Ho₂Te₃ [Pm]
functional: ML-r²SCAN+rVV10 and r²SCAN
largest thickness coupling k2: 1.57 %

MgFeOSe [Cmc21]
functional: ML-r²SCAN and HSE06
largest thickness coupling k2: 3.23 %

Cd₄Bi₆O₁₃ [Amm2]
functional: ML-r2SCAN
largest thickness coupling k2: 2.09 %

YHF₂ [P1]
functional: ML-r2SCAN
largest thickness coupling k2: 1.73 %

MgB2Te3S [P1]
functional: ML-r²SCAN+rVV10 and PBEsol+U
largest thickness coupling k2: 1.16 %

RbMgVO₄ [P2₁]
functional: ML-r2SCAN
largest thickness coupling k2: 3.00 %

Mg₂GeTe₃ [Cmc2₁]
functional: ML-r2SCAN
largest thickness coupling k2: 1.33 %

GaGeAsTe [P3m1]
functional: ML-r²SCAN+rVV10 and r²SCAN
largest thickness coupling k2: 0.42 %

Si₇Se₁₀ [R32]
functional: ML-r2SCAN
largest thickness coupling k2: 0.05 %

Rb₅Cs₆B₁₁O₂₂ [C2]
functional: ML-r2SCAN
largest thickness coupling k2: 0.18 %

CuGaAt₄ [P2₁]
functional: ML-r²SCAN+rVV10 and r²SCAN
largest thickness coupling k2: 0.59 %

Rb₄(SO₄)Te [P2₁3]
functional: ML-r2SCAN
largest thickness coupling k2: 0.15 %

BaLaNiNbO₆ [R3]
functional: ML-r2SCAN
largest thickness coupling k2: 2.86 %

Rb₆MnO₄ [P6₃mc]
functional: ML-r²SCAN+U and HSE06
largest thickness coupling k2: 0.37 %

SiTeS [Ima2]
functional: ML-r²SCAN+rVV10 and r²SCAN
largest thickness coupling k2: 0.81 %

BaMgAl₄O₈ [Imm2]
functional: ML-r2SCAN
largest thickness coupling k2: 8.57 %